1. ordered Ta0.5Nb1.5Zn0.5Hg1.5O7 (#14): ML-HSE06 hybrid DFT estimated bandgap energy 3.2 eV
2. CaNi2CuGa4 (#166): ML-HSE06 hybrid DFT estimated bandgap energy 0.0 eV
3. Sr3Te2S (#15): ML-HSE06 hybrid DFT estimated bandgap energy 2.6 eV
4. Hf3TiSi4O16 (P-4m2): ML-GW (G₀W₀@r2SCAN) estimated bandgap energy 5.4 eV
5. ZnMnSnSe4 (Imma): ML-HSE06 hybrid DFT estimated bandgap energy 0.0 eV
6. Rb2LiCl4F2 (Fmmm): ML-HSE06 hybrid DFT estimated bandgap energy 1.7 eV
7. ZrSi35C36 (#156): ML-HSE06 hybrid DFT estimated bandgap energy 2.6 eV
8. ordered Cd0.25Zn0.75Se0.5S0.5 (#42): ML-HSE06 hybrid DFT estimated bandgap energy 2.4 eV